All values below are estimates from a machine-learned model of what the named method would give, not calculations or measurements. Some random noise has been added.

Based on ML-predicted HSE06, the binding energy (separated minus paired, all defects neutral) for an extra vanadium atom between lattice sites adjacent to Zn at an interstitial site in SnO (P4/nmm) is estimated at about 0.5 eV.
The work of separation (relaxed, with the impurity staying on whichever surface gives the lower energy) for TiAl(101) on AlF3(01-12) (rhombohedral trifluoride structure) with B at a dose of 2.8e14 cm^-2 trapped beneath the film (remark: this method failed a lab check: a work of adhesion's change between two substrates), according to ML-predicted r2SCAN+rVV10, is about 1.01 J/m².
[ML-predicted HSE06] The neutral complex binding energy for zinc-blende GaAs with interstitial Pt sitting right next to Ta at an interstitial site is 0.86 eV.
For a system consisting of the O_i defect immediately neighbouring the Ag_i defect in GaN, the ML-predicted HSE06 binding energy (separated minus paired, all defects neutral) is about 2.60 eV.
We report the ML-predicted r2SCAN dopant segregation energy for an interface between ScRh3 (relaxed from COD 2310176) and Si(001) containing the Sb-on-Si substitution (remark: an idealized interface) as about -0.68 eV.
For substitutional C at the boundary between Si(110) and a film of Hf2Au (remark: an idealized interface), we find the ML-predicted r2SCAN segregation energy (dopant energy at the best interface site minus that inside the semiconductor) to be -1.62 eV.
The table lists the ML-predicted r2SCAN+rVV10 relaxed separation work (lower of the values for leaving the impurity on the film or on the substrate) for the Pt(111)/rhenium trioxide-type ReO3(110) interface after the addition of Cl at 8.2 atoms per nm² (remark: this method has passed no lab check, and failed one on pairs that react) as 0.49 J/m2.
